Values estimated by a neural network for materials that may not exist (not calculations)

## Sr2Au3Sb [Imm2, no. 44], V_Au migration, path: the easiest
ML-r2SCAN on a learned potential's paths results
migration energy ΔE_m: 0.62 eV